Approximate values from a learned model for materials that may not exist (not simulated directly).

With ML-r2SCAN+rVV10, we obtain for GaNb4O8 (F-43m) a g(EF) of 0.327 per eV per atom.
With ML-r²SCAN, we obtain for ZnMg3Y12N4 (Pm-3m, No. 221) a reflectivity at 550 nm of 46.2 %.